Estimated by a model fitted to DFT

We ran estimated DFT-HSE06 on the manganese-hydrogen pair (Mn_i–H_i) in Si and found that its binding energy Eb (positive = bound) for Fermi energy at the conduction band edge is 1.72 eV.
We ran estimated DFT-HSE06 on the copper-carbon pair (Cu_Hf–C_O) in monoclinic HfO2 (space group #14) and found that its binding energy Eb (positive = bound) for (C_O-Cu_Hf)^{2+} formed from C_O^{4+} + Cu_Hf^{2-} is 4.41 eV.
When the complex formed by the manganese interstitial and a vanadium substitutional on silicon in 4H-SiC (space group #186) is calculated with ML-DFT-HSE06, the binding energy Eb (positive = bound) for (vanadium_Si-Mn_i)^{-} formed from vanadium_Si^{-} + Mn_i^{0} is 1.11 eV.
When the chlorine-arsenic pair (Cl_i–As_N) in GaN is calculated with ML-predicted DFT-HSE06, the binding energy Eb (positive = bound) for (As_N-Cl_i)^{0} formed from As_N^{0} + Cl_i^{0} is 0.25 eV.